Learned estimates of DFT results for possibly hypothetical materials (not calculations)

We ran ML-DFT-HSE06 on the (0001) surface of BaNi3As2O8(OH)2 (R-3m) (from the bulk band edges) and found that its ionization energy is 5.4 eV.
We ran ML-r2SCAN+U on Mg2MoO4 (Pbca) and found that its formation energy is -2.6 eV per atom.
When GaAlNP (No. 70) (temperature: 300) is calculated with ML-DFT-r2SCAN, the mean lattice thermal conductivity with one isotope of each element at 300 K by the Boltzmann equation in r2SCAN is 33 W/(m K).
We ran ML-r2SCAN+rVV10 on SbTeSe glass (atomic ratio Sb:Te:Se = 3:19:78) (remark: a learned potential made the glass) and found that its Young's modulus is 14 GPa.